These calculated values have been blurred a little, so none is exact

Crystal  Space group  System  Method  Remark  Result
wurtzite zinc oxide  -  complex formed by the H interstitial and a F atom occupying an O lattice site (Hᵢ–F_{O})  approximate HSE  -  binding energy (positive if they attract) (F_O(+1) + H_i(+1) + 2 e⁻ → F_O–H_i(0)) 0.38 eV
low quartz (silica)  -  complex formed by the K interstitial and a Ge atom occupying a Si lattice site (Kᵢ–Ge_{Si})  approximate HSE  -  binding energy (positive if they attract) (Ge_Si(0) + K_i(+1) → Ge_Si–K_i(+1)) -0.24 eV
alpha-Al2O3  R-3c  Zn on Al's site next to Zn on Al's site  approximate HSE  -  binding energy (positive if they attract) (Zn_Al(0) + Zn_Al(0) → Zn_Al–Zn_Al(0)) 0.27 eV
β-Si3N4  P63/m  Mg on Si's site next to O on N's site  approximate HSE  -  binding energy (positive if they attract) (Mg_Si(-2) + O_N(+1) → Mg_Si–O_N(-1)) 2.28 eV
ordered zinc-blende In₀.₅Ga₀.₅As  -  Cl interstitial migration, charge state -1  approximate HSE  The lowest form's or the saddle's largest moves, in the smaller cell and then in HSE06, add up to over 0.8 Å, so HSE06's value is less sure  migration barrier (within the (0 0 1) plane) 0.58 eV
bulk 2H-tungsten diselenide  -  N interstitial migration, charge state -1  approximate r²SCAN  -  migration barrier (within the (0 0 1) plane) 2.8 eV
fluorite-type calcium fluoride  -  Ti interstitial migration, charge state +2, unpaired electrons: 2  approximate r²SCAN  -  migration barrier (in all three dimensions) 3.26 eV
cubic yttrium oxide  -  complex formed by a Ca atom occupying an Y lattice site and an Al atom occupying an Y lattice site (Ca_{Y}–Al_{Y})  approximate HSE  -  transition level above valence band (0/-1) 1.17 eV
zircon-type hafnium silicate  -  Ag interstitial migration, charge state +1  approximate HSE  -  migration barrier (along [0 0 1]) 0.09 eV
A-type lanthanum oxide  -  complex formed by a Sr atom occupying a La lattice site and a N atom occupying an O lattice site (Sr_{La}–N_{O})  approximate HSE  N_O–Sr_La(+6) may not be converged; the host may rearrange around N_O–Sr_La(+4); N_O–Sr_La(+4) may not be converged  transition level below conduction band (+6/+4) 4.75 eV
zinc-blende Si₀.₅Ge₀.₅  No. 216  complex formed by a Si vacancy and a B atom occupying a Ge lattice site (V_{Si}–B_{Ge}), an ordered alloy  approximate HSE  -  binding energy (positive if they attract) (between neutral defects) 0.39 eV
cubic gallium phosphide  -  complex formed by a Zn atom occupying a Ga lattice site and a Mg atom occupying a Ga lattice site (Zn_{Ga}–Mg_{Ga})  approximate HSE  -  binding energy (positive if they attract) (Mg_Ga(-1) + Zn_Ga(-1) → Mg_Ga–Zn_Ga(-2)) -0.75 eV
monoclinic zirconia  No. 14  complex formed by the H interstitial and a F atom occupying an O lattice site (Hᵢ–F_{O})  approximate HSE  at or just beyond a band edge in HSE06  transition level above valence band (0/-2) 5.48 eV
Ir  Fm-3m  Al migration by the vacancy mechanism, fcc, on Ir's site, paired with a vacancy of Ir  approximate r²SCAN  -  migration barrier (in all three dimensions) 2.26 eV
anatase titanium dioxide  -  Cu interstitial migration, charge state +2, unpaired electrons: 1  approximate HSE  -  migration barrier (in all three dimensions) 1.18 eV
beta-gallium oxide  -  complex formed by a Ti atom occupying a Ga lattice site and a S atom occupying an O lattice site (Ti_{Ga}–S_{O})  approximate HSE  -  transition level above valence band (+3/+1) 1.03 eV
BN  F-43m  O on N's site next to a vacancy of B  approximate HSE  -  binding energy (positive if they attract) (O_N(+1) + v_B(-2) → O_N–v_B(-1)) 3.7 eV
MgO  Fm-3m  Ti on Mg's site next to a vacancy of O  approximate HSE  -  transition level above valence band (+3/+2) 2.23 eV
SnO2  P42/mnm  H migration by the interstitial mechanism, rutile, charge +1  approximate r²SCAN  -  migration barrier (along [0 0 1]) 0.76 eV
wurtzite gallium nitride  No. 186  complex formed by a Li atom occupying a Ga lattice site and an Al atom occupying a Ga lattice site (Li_{Ga}–Al_{Ga})  approximate HSE  -  binding energy (positive if they attract) (Al_Ga(0) + Li_Ga(-1) → Al_Ga–Li_Ga(-1)) 0.02 eV
ordered Hf₀.₅Zr₀.₅O₂  No. 7  complex formed by an Y atom occupying a Hf lattice site and a Sr atom occupying a Hf lattice site (Y_{Hf}–Sr_{Hf}), an ordered alloy  approximate HSE  -  binding energy (positive if they attract) (between neutral defects) 0.59 eV
hafnium oxide  No. 29  complex formed by a N atom occupying an O lattice site and a C atom occupying an O lattice site (N_{O}–C_{O})  approximate HSE  -  transition level above valence band (0/-1) 4.05 eV
orthorhombic disilicon dinitride oxide  -  Cr interstitial migration, charge state +2, unpaired electrons: 4  approximate HSE  -  migration barrier (along [0 0 1]) 0.14 eV
molybdenite (molybdenum disulfide)  No. 194  complex formed by the H interstitial and a Nb atom occupying a Mo lattice site (Hᵢ–Nb_{Mo})  approximate HSE  -  binding energy (positive if they attract) (Nb_Mo(-1) + H_i(+1) → Nb_Mo–H_i(0)) 0.18 eV
diamond-cubic Ge  Fd-3m  Si on Ge's site next to interstitial Li  approximate HSE  -  binding energy (positive if they attract) (Fermi level at the conduction band's bottom) 0.11 eV
diamond cubic silicon  -  complex formed by a substitutional Sn impurity and a substitutional S impurity (Sn_{Si}–S_{Si})  approximate HSE  -  transition level above valence band (+2/+1) 0.22 eV
IGZO  No. 10  complex formed by the H interstitial and a Zn vacancy (Hᵢ–V_{Zn}), an ordered alloy  approximate HSE  the host may rearrange around v_Zn–H_i(+2); a lower state of v_Zn–H_i(+2) may be missing; the host may rearrange around v_Zn(+1); a lower state of v_Zn(+1) may be missing  binding energy (positive if they attract) (v_Zn(+1) + H_i(+1) → v_Zn–H_i(+2)) 0.72 eV
fcc nickel  -  V_{Ni}-mediated Au_{Ni} diffusion  approximate r²SCAN  -  migration barrier (in all three dimensions) 0.65 eV
cubic scandium oxide  -  complex formed by the H interstitial and a N atom occupying an O lattice site (Hᵢ–N_{O})  approximate HSE  -  transition level above valence band (+3/0) 1.14 eV
wurtzite aluminum nitride  -  complex formed by a Ge atom occupying an Al lattice site and a Ga atom occupying an Al lattice site (Ge_{Al}–Ga_{Al})  approximate HSE  -  binding energy (positive if they attract) (Fermi level at the valence band's top) -0.22 eV
zinc-blende indium phosphide  -  V_{In}-mediated Zr_{In} diffusion, charge state -2  approximate r²SCAN  -  migration barrier (in all three dimensions) 1.61 eV
zinc-blende ZnTe  -  P interstitial migration, charge state +1  approximate r²SCAN  -  migration barrier (in all three dimensions) 0.72 eV